Rough figures, taken from calculations and perturbed at random

| crystal | symmetry | system | functional | remark | result |
|---|---|---|---|---|---|
| diamond-cubic Ge | Fd-3m | Al on Ge's site next to N on Ge's site | approximate HSE06 | - | complex binding energy for Fermi level in the middle of the gap (positive if bound) 1.45 eV |
| 3C-carborundum | #216 | oxygen–phosphorus defect pair (O(C)–P(Si)) | approximate HSE06 | - | complex binding energy for Fermi level at the conduction band minimum (positive if bound) 1.1 eV |
| monoclinic ZrO2 | P21/c | N on O's site next to Ti on Zr's site | approximate HSE06 | - | complex binding energy for neutral pair from neutral constituents (positive if bound) -0.01 eV |
| monoclinic hafnium zirconate | #7 | tungsten–vacancy defect pair (W(Hf)–V(Zr)), atomically ordered alloy | approximate HSE06 | v_Zr can rearrange into a lower defect; a level of W_Hf–v_Zr may be missing | complex binding energy for W(Hf)²⁺ + V(Zr)⁴⁻ ⇌ (W(Hf)-V(Zr))²⁻ (positive if bound) 1.84 eV |